Machine-learning estimates, not calculations

Q: What does estimated r2SCAN+rVV10 give for Nb(110) on top of CdF2(111) (remark: this method failed a lab check: a work of adhesion's change between two substrates)?
A: The separation work is 1.98 J/m².

Task: estimate the estimated r2SCAN+rVV10 result for a Tl2PtCl6(110)/InI(111) junction.
Answer: ideal work of separation (W_sep) 0.26 J/m²

Q: What does estimated r2SCAN+rVV10 give for a PtCoO2(0001)/Ni3Si(110) junction?
A: The ideal work of separation (W_sep) is 5.64 J/m².

Q: What does estimated r2SCAN+rVV10 give for P6/mmm ScB2(11-20) on P42/mnm SnO2(100) (remark: this method failed a lab check: work of separation)?
A: The ideal work of separation (W_sep) is 3.42 J/m².

Q: What does estimated r2SCAN+rVV10 give for a Hf5Al3N(10-11)/InSbS3(001) junction (remark: this method failed a lab check: work of separation)?
A: The ideal work of separation (W_sep) is 2.59 J/m².

Q: What does estimated r2SCAN+rVV10 give for a LiGa(111)/Y2BiO2(101) junction?
A: The ideal work of separation (W_sep) is 1.29 J/m².

Task: estimate the estimated r2SCAN+rVV10 result for a PrPt2(100)/Pt2Si(100) junction.
Answer: ideal work of separation (W_sep) 3.13 J/m²

Task: estimate the estimated r2SCAN+rVV10 result for a ScGe(001)/Cd(0001) junction.
Answer: ideal work of separation (W_sep) 1.29 J/m²

Task: estimate the estimated r2SCAN+rVV10 result for a HgIn(10-14)/KCuO2(110) junction (remark: this method failed a lab check: work of separation).
Answer: ideal work of separation (W_sep) 0.82 J/m²

Q: What does estimated r2SCAN+rVV10 give for an Ag2F(10-10)/Co2FeAl(110) junction?
A: The ideal work of separation (W_sep) is 2.09 J/m².

Q: What does estimated r2SCAN+rVV10 give for I41/a BaWO4(101) on Pbca HfO2(010)?
A: The ideal work of separation (W_sep) is 0.97 J/m².

Q: What does estimated r2SCAN+rVV10 give for Fd-3m C(111) on I-42d SiO2(101)?
A: The ideal work of separation (W_sep) is 2.53 J/m².

Task: estimate the estimated r2SCAN+rVV10 result for Pa-3 MgSe2(110) on Fd-3m Si(110).
Answer: ideal work of separation (W_sep) 1.76 J/m²

Task: estimate the estimated r2SCAN+rVV10 result for a Ru(0001)/ScB2(11-20) junction.
Answer: ideal work of separation (W_sep) 4.6 J/m²

Task: estimate the estimated r2SCAN+rVV10 result for a MgS(100)/ZnGeP2(110) junction.
Answer: ideal work of separation (W_sep) 0.59 J/m²

Task: estimate the estimated r2SCAN+rVV10 result for a ZrS(001)/PaIr3(100) junction.
Answer: ideal work of separation (W_sep) 2.39 J/m²

Task: estimate the estimated r2SCAN+rVV10 result for a NdB6(111)/body-centered cubic W(110) junction.
Answer: ideal work of separation (W_sep) 3.46 J/m²

Task: estimate the estimated r2SCAN+rVV10 result for P42/mnm GeO2(100) on P4/nmm PrOCl(001).
Answer: ideal work of separation (W_sep) 0.32 J/m²

Q: What does estimated r2SCAN+rVV10 give for a PtSe2(0001)/ScB2(10-11) junction?
A: The ideal work of separation (W_sep) is 1.18 J/m².

Task: estimate the estimated r2SCAN+rVV10 result for Fm-3m Pb(110) on P63/mmc Be(0001).
Answer: ideal work of separation (W_sep) 1.29 J/m²

Q: What does estimated r2SCAN+rVV10 give for K(110) on top of C49-structured TiSi2(010) (remark: this method has passed no lab check, and failed one on pairs that react)?
A: The separation work is 0.97 J/m².

Q: What does estimated r2SCAN+rVV10 give for a hexagonal C(0001)/Sb(0001) junction?
A: The ideal work of separation (W_sep) is 0.28 J/m².

Task: estimate the estimated r2SCAN+rVV10 result for P6/mmm ScB2(0001) on I4/mcm Fe2B(101).
Answer: ideal work of separation (W_sep) 4.87 J/m²

Task: estimate the estimated r2SCAN+rVV10 result for Sr(111) on HfO2(101) (tetragonal zirconia structure) (remark: this method failed a lab check: a work of adhesion's change between two substrates).
Answer: separation work 0.9 J/m²

Task: estimate the estimated r2SCAN+rVV10 result for an In(101)/TiNiSn(110) junction (remark: this method failed a lab check: work of separation).
Answer: ideal work of separation (W_sep) 2.02 J/m²

Q: What does estimated r2SCAN+rVV10 give for a RuTe2(100)/YNiSb(100) junction?
A: The ideal work of separation (W_sep) is 1.61 J/m².

Task: estimate the estimated r2SCAN+rVV10 result for a PdSi(101)/Er(10-10) junction.
Answer: ideal work of separation (W_sep) 3.46 J/m²

Task: estimate the estimated r2SCAN+rVV10 result for a Ti2AlN(10-10)/WN(10-10) junction.
Answer: ideal work of separation (W_sep) 2.12 J/m²

Task: estimate the estimated r2SCAN+rVV10 result for a NiS(11-20)/XeF2(101) junction (remark: this method failed a lab check: work of separation).
Answer: ideal work of separation (W_sep) 0.3 J/m²

Q: What does estimated r2SCAN+rVV10 give for a ScPd3(110)/RuO2(100) junction?
A: The ideal work of separation (W_sep) is 3.13 J/m².

Task: estimate the estimated r2SCAN+rVV10 result for a Ti2O(0001)/Ni3Sn4(20-1) junction.
Answer: ideal work of separation (W_sep) 3.61 J/m²

Task: estimate the estimated r2SCAN+rVV10 result for a TiAl3(101)/Cu2CdSiS4(010) junction (remark: this method failed a lab check: work of separation).
Answer: ideal work of separation (W_sep) 1.66 J/m²